Machine-learning estimates

ML-r²SCAN predicts that a crystalline AuRu/HfO2 stack (remark: a learned potential made the glass; this method failed a lab check) has an effective work function (EWF) of 4.9 eV. ML-r²SCAN+rVV10 predicts that the neutral V_{F} defect in monoclinic AgAuF4 (space group C2/c, no. 15) (at the F-rich extreme) has a formation energy of 2.7 eV. ML-DD-RSH-CAM gives Li on Hg's site in HgGe4Te2S6 (space group I4122) (remark: further charges may be stable) an E(0/-) - E_VBM of 0.4 eV. an ML model of a dielectric-dependent hybrid + spin-orbit coupling gives the interface of β-AlIn0.25Ga0.75O3 with β-Al1.25In0.5Ga0.25O3 on a (010) β-In0.25Ga1.75O3 substrate (remark: this method failed a lab check) a hole barrier from the first layer into the second layer of 0.1 eV. ML-HSE06 with spin-orbit coupling where it matters, over all directions predicts that rhombohedral Ca4Si14C14S3O (space group R3m, no. 160) has an average electron effective mass of 0.4 m0. ML-r²SCAN on a learned potential's paths gives vacancy-mediated zinc self-diffusion in trigonal Ba3CaZn8 (space group P3m1, no. 156) (path: the easiest) an E_m of 0.6 eV. ML-r²SCAN gives rhombohedral Bi(HCO2)3 (space group R3m, no. 160) an optical permittivity ε_opt of 3.2. ML-r²SCAN+rVV10 predicts that monoclinic Na(NH3)2Cl (space group C2/c, no. 15) has a formation enthalpy of -0.7 eV atom⁻¹. ML-r²SCAN+rVV10 predicts that monoclinic BaPb2O2Cl2 (space group C2/m, no. 12) has a hole effective mass of 2.9 m0. ML-r²SCAN predicts that the (10-10) surface of Zr4ZnC3 (space group P63/mmc) has a r2SCAN-calculated hydrogen adsorption energy ΔE_H of -1.0 eV. ML-r²SCAN with HSE06 band edges gives Ti3Ga on InP(001) (remark: this method failed a lab check) an n-type barrier height of 0.3 eV. ML-r²SCAN+rVV10 gives SrHI in bilayer form (remark: this method failed a lab check) a work of adhesion (W_ad) of 0.25 J m⁻². ML-r²SCAN+rVV10 with HSE06 band edges gives the Te_{As} defect in orthorhombic Ba2MgAs2 (space group Cmc21, no. 36) (remark: further charges may be stable) an E(+/0) - E_VBM of 1.5 eV. ML-r²SCAN+rVV10 predicts that non-crystalline Se30As27Te26Ga17 (remark: a learned potential made the glass) has a density (d) of 5.0 g/cm^3. ML-RPBE predicts that the (100) face of cubic Ca3Ta6Mn16Ga11Co3 (space group P-43m, no. 215) has an adsorption energy of atomic hydrogen at the GGA-RPBE level of -0.7 eV. ML-r²SCAN+rVV10 gives non-crystalline As44Se41In10Ga5 (remark: a learned potential made the glass) an E_form of -0.2 eV atom⁻¹.